Estimates, from a fitted model

# ML-estimated fundamental gap [electron-volts]; ML-estimated θ_D [K]
Zn₀.₇₈Cd₀.₂₂Se = 2.3, 247
Co₂Ca₄SiAs₂O₁₃ = 3.2, 457
In4Se2.75S0.25 = 0.70, 194
Mn0.98Cu2.05Sn0.198Ge0.792Se4 = 1.5, 234
Ga0.03Sc1.97S3 = 2.2, 415
LuKSe₂ = 3.3, 232
In₂CaSe₄ = 2.2, 200
Zn1.02Cu2.06Si0.41S3.92I0.57O0.08 = 2.2, 292